Machine-learning estimates, not calculations

Calculations on BaNiF6(11-20) [R-3m]/RbNdS2(10-14) [R-3m] with surrogate r2SCAN+rVV10 yield a work of separation per unit area of 1.03 J/m².
Calculations on Pb(001) on Sr-ended SrVO3(001) (cubic perovskite structure) with surrogate r2SCAN+rVV10 (remark: this method has passed no lab check, and failed one on pairs that react) yield an interface separation energy of 0.59 J/m².
With surrogate r2SCAN+rVV10, we obtain for CoGe(100) [C2/m]/Co(10-10) [P63/mmc] a work of separation per unit area of 3.26 J/m².
With surrogate r2SCAN+rVV10, we obtain for P42/mnm Ti2N(111) on P-3m1 La2O2Se(0001) (remark: this method failed a lab check: work of separation) a work of separation per unit area of 1.65 J/m².
With surrogate r2SCAN+rVV10, we obtain for P63/mmc Zr(0001) on Pnma NdScO3(100) (remark: this method failed a lab check: work of separation) a work of separation per unit area of 2.31 J/m².
Calculations on Pt2Si(112) [I4/mmm]/Cr3C2(101) [Pnma] with surrogate r2SCAN+rVV10 yield a work of separation per unit area of 3.49 J/m².
Calculations on TiH2(101) [I4/mmm]/AlInN2(010) [Pmc21] [wurtzite (10-10)] with surrogate r2SCAN+rVV10 (remark: this method failed a lab check: work of separation) yield a work of separation per unit area of 2.69 J/m².
With surrogate r2SCAN+rVV10, we obtain for Co(0001) on BN(110) (zinc blende structure) (remark: this method failed its lab check) an interface separation energy of 2.11 J/m².